Neural-network predictions for possibly hypothetical materials (not first-principles results).

[ML-r2SCAN+U] HfAlO(PO4) [P21/c], neutral missing O atom (VO), oxygen-rich environment: defect formation enthalpy ΔH_f = 5.5 eV
[ML-r2SCAN meta-GGA] Bi2InO4Cl [P4/mmm], neutral missing In atom (VIn), indium-rich environment: defect formation enthalpy ΔH_f = 8.3 eV